Estimated by a model fitted to DFT

formula, symmetry, case, functional, remark, result
monoclinic HfO2, P21/c, substitutional N on the O site with As on the O sublattice as its nearest neighbour, surrogate HSE06, -, neutral complex dissociation energy 2.22 eV
zinc-blende GaP, -, interstitial Zr [+2], ML-predicted r2SCAN, -, migration barrier 1.78 eV
tetragonal ZrO2, -, mobile interstitial S with charge +2, ML-predicted HSE06, -, migration barrier 1.34 eV
h-BN, P63/mmc, "complex of boron replacing a nitrogen atom and an extra, interstitial sodium atom", ML-predicted HSE06, -, binding energy associated with B_N(-2) + Na_i(+1) → B_N–Na_i(-1) 3.21 eV
beta-Si3N4, P63/m, N_i-O_i complex, estimated HSE06, -, binding energy of the pair in charge state 0 1.85 eV
ceria (CeO2), -, Zr_Ce substitutional defect as a nearest neighbour of Sb on the Ce sublattice, ML-estimated HSE06, -, binding energy (positive if they attract) (Fermi level at mid-gap) 0.24 eV
rhombohedral YOF, -, interstitial Ta atoms carrying total charge +1, ML-estimated r2SCAN, -, rate-limiting migration barrier 1.71 eV
A-La2O3, -, substitutional Cu on the La site immediately neighbouring Mg occupying one La site, surrogate HSE06, shallow levels aren't counted, transition level above valence band (+1/0) 0.95 eV
sphalerite (ZnS), -, Hf_Zn-C_i complex, surrogate HSE06, -, charge-conserving binding energy for Hf_Zn(0) + C_i(-1) → Hf_Zn–C_i(-1) 1.81 eV
"SiGe, ordered as zinc blende (the real alloy is random)", -, As_Ge-Co_i complex, estimated HSE06, shallow levels aren't counted, +1/0 thermodynamic level (from VBM) 0.86 eV
zinc-blende GaAs, F-43m, C occupying one As site in the first coordination shell of the Nb_Ga substitutional defect, surrogate HSE06, -, neutral complex dissociation energy 1.1 eV
bulk 2H-MoS2, -, substitutional Se on the S sublattice beside F replacing a S atom, ML-predicted HSE06, -, "energy lowering upon pairing, F_S(-1) + Se_S(0) → F_S–Se_S(-1) 0.11 eV"
tungstenite (WS2), P63/mmc, Re on the W sublattice adjacent to substitutional Be on the W site, ML-estimated HSE06, -, neutral-state association energy 1.47 eV
litharge-type SnO, -, Li interstitial and substitutional Ba on the Sn site on neighbouring sites, ML-predicted HSE06, -, association energy for Ba_Sn(0) + Li_i(+1) → Ba_Sn–Li_i(+1) 0.09 eV
wurtzite GaN, -, nearest-neighbor pair of a H atom at an interstitial site and Hf substituting for Ga, ML-estimated HSE06, -, binding energy of the 0 complex 1.19 eV
hafnon (HfSiO4), -, P on the Hf site next to a Fe atom at an interstitial site, ML-estimated HSE06, -, energy gain upon P_Hf(+1) + Fe_i(+2) → P_Hf–Fe_i(+3) 0.54 eV
wurtzite AlN, -, nearest-neighbor pair of a Se_N substitution and O at a N site, surrogate HSE06, -, fixed-charge binding energy (q = +2) -0.43 eV
CdTe, -, "0 state of vacancy-mediated Hf_Cd (V_Cd partner), zinc-blende", ML-HSE06, -, kinetic barrier to long-range diffusion 1.38 eV
wurtzite BeO, -, nearest-neighbour configuration of Si occupying one Be site and the H_i defect, estimated HSE06, -, binding energy for E_F pinned at mid-gap 1.48 eV
cubic InP, F-43m, complex of a Cd_In substitution and substitutional F on the P sublattice, ML-HSE06, -, binding energy (positive if they attract) (Cd_In(-1) + F_P(+2) → Cd_In–F_P(+1)) 1.12 eV
rutile SnO2, -, first-neighbour pair formed by substitutional K on the Sn site and La substituting for Sn, estimated HSE06, -, E_B (neutral) 1.56 eV
2H-WSe2, -, Al atom occupying a W site paired with Al substituting for W, surrogate HSE06, -, binding energy (positive if they attract) (Fermi level at the valence band's top) 0.78 eV
α-quartz SiO2, -, Be on Si's site next to Lu on Si's site, ML-estimated HSE06, -, charge-conserving binding energy for Be_Si(0) + Lu_Si(0) → Be_Si–Lu_Si(0) 2.61 eV
alpha-Al2O3, -, Sn_Al-Ta_Al complex, ML-estimated HSE06, -, energy gain upon Sn_Al(+1) + Ta_Al(0) → Sn_Al–Ta_Al(+1) 1.2 eV